Surrogate-model predictions

crystal & functional & ideal work of separation [J/m^2] \\
\hline
orthorhombic Li$_2$PdO$_2$ (011) with a trigonal MgBe$_2$N$_2$ (0001) overlayer & estimated r²SCAN+rVV10 & 0.97 \\
bcc W (111) with a body-centered tetragonal In (001) overlayer & estimated r²SCAN+rVV10 & 3.04 \\